| Crystal | Symmetry | Theory | Cohesive energy with spin-orbit coupling [eV/atom] |
|---|---|---|---|
| orthorhombic RhSiTa | Pnma | ML-r2SCAN | 6.70 |
| CoPd5Ca6 | P31 | ML-r2SCAN | 3.74 |
| Y4Cu3Ni2Ag | P2 | ML-r2SCAN | 4.27 |
| rhombohedral B2Na2O6Os | R-3 | ML-r2SCAN | 5.58 |
| orthorhombic As6C3ScSi6Y17 | Pmmm | ML-r²SCAN+rVV10 | 5.58 |
| CdCo2Sn2 | I4/mmm | ML-r2SCAN | 3.07 |
| TeScBiCo | P-6m2 | ML-r²SCAN+rVV10 | 3.85 |
| triclinic GaGeIrPd2PtRh2 | P1 | ML-r2SCAN | 4.91 |